According to ML-r2SCAN, SiO₂/HfO₂ (amorphous, oxide dipole layer with Ag/Ba = 75/25) (remark: a learned potential made the glass; this method failed a lab check; the HfO2 is largely crystalline) has a ΔVth of -1.099 V. According to ML-r2SCAN, quasi-harmonic to first order, copper niobium sulfide (Cu₃NbS₄) [P-43m] has a mean linear thermal expansion coefficient at 300 K from r2SCAN of 14.0 ppm/K. According to ML-r2SCAN, the (11-26) FPr₃Pt₈ surface [R3m] has a surface energy of 1.47 J/m^2. At the ML-r2SCAN level, the (0001) surface of CaAlIO6 [P-31c] shows an ionization energy of 5.13 eV. According to ML-r2SCAN+rVV10, amorphous Si72Al28 oxynitride with 46% N (remark: a learned potential made the glass) has a mass density of 2.85 g/cc. At the ML-HSE06 level, the (110) surface plane of mercury titanate (HgTiO₃) [P4mm] (from the bulk band edges) shows an ionization energy of 7.22 eV. According to ML-r2SCAN with HSE06 band edges, a lanthanum dopant on a rubidium site (LaRb) in RbOH·H₂O [Cmc2₁] (defect formation energy minimized over growth conditions) (remark: further charges may be stable) has a ΔHf (EF = E_VBM + Eg/2) of 1.74 eV. At the ML-r2SCAN level, B₄Ni₄Sr [P4₂/n] shows a formation energy from the elements of -0.32 eV per atom. According to ML-r2SCAN+rVV10, C₁₆H₁₂Cl₂OS [P2₁] has a me* of 6.5 m_0. According to ML-r2SCAN, C₅MnN₂Si₆ [I-4m2] has a hole effective mass mh* of 2.36 m_0. According to ML-r2SCAN+rVV10 with HSE06 band edges, a film of In (101) on SnO₂ (101) has a φBn of -0.29 eV. At the ML-r2SCAN+rVV10 level, the KCl (100)/Mg (0001) interface (remark: this method failed a lab check) shows an ideal work of separation of 0.26 J/m^2. At the ML-r2SCAN level, Ga₉ScSnTi₄ [P4/mbm] shows a G-modulus of 71 GPa. At the ML-r2SCAN level, amorphous Zr₀.₆₁Ti₀.₁₆B₀.₂₃ (remark: a learned potential made the glass; the modulus is about 15% above a fully relaxed glass's) shows a Young's modulus E of 97 GPa. According to ML-r2SCAN, the (131) AgCd₇O₁₆Y₈ surface [C2/m] has a surface energy of 0.74 J/m^2. According to ML-HSE06 + SOC, a GaAs₁₋ₓPₓ (x = 0.8125)/Al₀.₄₃₇₅Ga₀.₅₆₂₅As₀.₃₁₂₅Sb₀.₆₈₇₅ heterostructure (substrate: GaAs(001)) (remark: this method failed a lab check) has a conduction band offset of Al₀.₄₃₇₅Ga₀.₅₆₂₅As₀.₃₁₂₅Sb₀.₆₈₇₅ with respect to GaAs₀.₁₈₇₅P₀.₈₁₂₅ of 0.07 eV. At the ML-r2SCAN level, Al₈Hf₃Mo₈Ti₂₁ [Pnma] shows a bulk modulus K of 139 GPa. According to ML-r2SCAN+rVV10 with HSE06 band edges, a film of Cu (111) on CaO (110) has a φBn of 2.26 eV. According to ML-r2SCAN+rVV10, Ge₃S₁₀SnTa₂ [Pbam] has a hole effective mass mh* of 1.43 m_0. According to ML-r2SCAN+rVV10, Rb2NpCl6 [Fm-3m] has a me* of 7.6 m_0. At the ML-r2SCAN+rVV10 level, Hg2ZnSe2S [Cmc21] shows a me* of 0.062 m_0. At the ML-r2SCAN+rVV10 with HSE06 band edges level, Cmcm ZrGe2(021) on Pnnm OsSb2(010) (remark: this method failed a lab check) shows a φBn of -0.01 eV. According to ML-r2SCAN+rVV10, the (100) surface of Be2ZnTeS2 [Cmc21] has an ionization energy of 6.26 eV. At the ML-r2SCAN level, Ba₁₄Hf₃O₃₆Ta₄Te₂ [P-1] shows a formation energy from the elements of -3.09 eV per atom.